Output of a DFT surrogate for real and hypothetical materials (not calculations):

Crystal	Symmetry	Case	Functional	Remark	Result
Ir(001)/Li$_{2}$SiO$_{3}$(100) interface	-	-	ML-r2SCAN+rVV10 with HSE06 band edges	-	electron barrier height 3.63 eV
Sc6WN8	Fm-3m	neutral N vacancy, N-rich	ML-r2SCAN meta-GGA	-	energy of formation 2.32 eV
monolayer arsenene on Mg(0001)	-	-	ML-r2SCAN+rVV10	-	unrelaxed W$_{sep}$ 0.47 J/m²
Mg$_{2}$V$_{8}$Ga$_{6}$Pt$_{3}$O$_{32}$	Pmma	-	ML-r2SCAN+U	-	shear modulus of elasticity 81 GPa
MgGa$_{8}$In$_{2}$	C2/m	-	ML-r2SCAN meta-GGA	-	predicted band gap 0.00 eV
Cu2Br3F	C2/m	-	ML-r2SCAN+rVV10	-	CBM effective mass 5.1 m_0
(110) RbAlTe$_{2}$ surface	I4/mcm	-	ML-r2SCAN+rVV10	-	E$_{vac}$ − E$_{VBM}$ 3.26 eV
cubic Zn$_{3}$N$_{2}$	-	-	ML-r2SCAN meta-GGA	-	mean linear CTE at 300 K 11.3 10⁻⁶/K
Cr$_{3}$Ru$_{4}$Rh$_{4}$Au$_{3}$	I-42m	-	ML-r2SCAN meta-GGA	-	bulk modulus K 204 GPa
amorphous 85.9SiO$_{2}$·4.7Al$_{2}$O$_{3}$·9.4MgO	-	-	ML-r2SCAN+rVV10	a learned potential made the glass	E 73 GPa
a-Al$_{6}$As$_{66}$Te$_{28}$	-	-	ML-r2SCAN+rVV10	a learned potential made the glass	energy of formation ΔE$_{f}$ 0.05 eV atom⁻¹
LaGe/GaN(0001) stack	-	-	ML-r2SCAN with HSE06 band edges	this method failed a lab check	electron barrier height 0.58 eV